Predictions of a model fitted to DFT for real and hypothetical materials (not calculations):

ML-r2SCAN+rVV10 gives ReN₂H(101̄0) surface (P6₃mc) a workfunction of 4.5 eV.
ML-r2SCAN gives Al₁₂Ge(110) surface (Im3̄) a workfunction of 4.2 eV.
ML-r2SCAN gives the (010) surface of Sr2In5Sn3 (Ibam) a workfunction of 3.8 eV.
ML-r2SCAN predicts that Sr₂ZnGeSi₂(101̄1) surface (P6₃/mmc) has a workfunction of 3.1 eV.